Sr3Ta on amorphous ZrO2 by ML-r²SCAN (remark: a learned potential made the glass; this method failed a lab check) => metal gate effective work function 3.5 eV